# Learned estimates of DFT results

1. La2GaIn8 in No. 123: ML-DFT-r2SCAN plasma frequency 4.9 eV
2. Ba3LaSc2Ag3Se6S3 in P1, temperature: 300: ML-DFT-r2SCAN mean lattice thermal conductivity with one isotope of each element at 300 K by the Boltzmann equation in r2SCAN 0.8 W/(m K)